{"formula": "Na4SnCl6", "sg": "#63", "xc": "ML-r2SCAN with spin–orbit coupling", "CB spin-splitting coefficient α [eV Å]": 0.0000}
{"formula": "Ge4H12N6O4S2", "sg": "C2/c", "xc": "ML-r2SCAN with spin–orbit coupling", "CB spin-splitting coefficient α [eV Å]": 0.0000}
{"formula": "Cu5AuF4", "sg": "#8", "xc": "ML-r2SCAN with spin–orbit coupling", "CB spin-splitting coefficient α [eV Å]": 0.1854}
{"formula": "Ga5SnP3S3O2", "sg": "#2", "xc": "ML-r2SCAN with spin–orbit coupling", "CB spin-splitting coefficient α [eV Å]": 0.0000}
{"formula": "C5H12CuIAs2S", "sg": "#2", "xc": "ML-r2SCAN with spin–orbit coupling", "CB spin-splitting coefficient α [eV Å]": 0.0000}
{"formula": "Rb2Be2Al3GeBS11", "sg": "#166", "xc": "ML-r2SCAN with spin–orbit coupling", "CB spin-splitting coefficient α [eV Å]": 0.0000}
{"formula": "Sr5Sn5S6O4", "sg": "#9", "xc": "ML-r2SCAN with spin–orbit coupling", "CB spin-splitting coefficient α [eV Å]": 0.2059}
{"formula": "YPO3", "sg": "#11", "xc": "ML-r2SCAN with spin–orbit coupling", "CB spin-splitting coefficient α [eV Å]": 0.0000}
{"formula": "Rb2TlYI6", "sg": "#14", "xc": "ML-r2SCAN with spin–orbit coupling", "CB spin-splitting coefficient α [eV Å]": 0.0000}
{"formula": "ordered Cs1.5K0.5NpSe3", "sg": "#12", "xc": "ML-r2SCAN with spin–orbit coupling", "CB spin-splitting coefficient α [eV Å]": 0.0000}
{"formula": "TiP3N6", "sg": "#18", "xc": "ML-r2SCAN with spin–orbit coupling", "CB spin-splitting coefficient α [eV Å]": 0.0588}
{"formula": "AgZrF5", "sg": "#14", "xc": "ML-r2SCAN with spin–orbit coupling", "CB spin-splitting coefficient α [eV Å]": 0.0000}
{"formula": "Hf2N2Te", "sg": "#71", "xc": "ML-r2SCAN with spin–orbit coupling", "CB spin-splitting coefficient α [eV Å]": 0.0000}
{"formula": "RbSr2SbO5", "sg": "Immm", "xc": "ML-r2SCAN with spin–orbit coupling", "CB spin-splitting coefficient α [eV Å]": 0.0000}
{"formula": "LaAgSe2", "sg": "#62", "xc": "ML-r2SCAN with spin–orbit coupling", "CB spin-splitting coefficient α [eV Å]": 0.0000}
{"formula": "Zn3Ga2O5Br2", "sg": "#139", "xc": "ML-r2SCAN with spin–orbit coupling", "CB spin-splitting coefficient α [eV Å]": 0.0000}
{"formula": "CsGaSn2F8", "sg": "P-1", "xc": "ML-r2SCAN with spin–orbit coupling", "CB spin-splitting coefficient α [eV Å]": 0.0000}
{"formula": "HClF8", "sg": "#71", "xc": "ML-r2SCAN with spin–orbit coupling", "CB spin-splitting coefficient α [eV Å]": 0.0000}
{"formula": "Rb5LaHfGeSe8", "sg": "#2", "xc": "ML-r2SCAN with spin–orbit coupling", "CB spin-splitting coefficient α [eV Å]": 0.0000}
{"formula": "Sr3Ca2Ge2N6", "sg": "#15", "xc": "ML-r2SCAN with spin–orbit coupling", "CB spin-splitting coefficient α [eV Å]": 0.0000}
{"formula": "Li2Pb(OH)6", "sg": "#14", "xc": "ML-r2SCAN with spin–orbit coupling", "CB spin-splitting coefficient α [eV Å]": 0.0000}
{"formula": "CaV2CdO7", "sg": "#8", "xc": "ML-r2SCAN with spin–orbit coupling", "CB spin-splitting coefficient α [eV Å]": 0.0688}
{"formula": "Mn3Cd2Hg10I12Br18", "sg": "P-31m", "xc": "ML-r2SCAN with spin–orbit coupling", "CB spin-splitting coefficient α [eV Å]": 0.0000}
{"formula": "Ba2ScSbO6", "sg": "Fm-3m", "xc": "ML-r2SCAN with spin–orbit coupling", "CB spin-splitting coefficient α [eV Å]": 0.0000}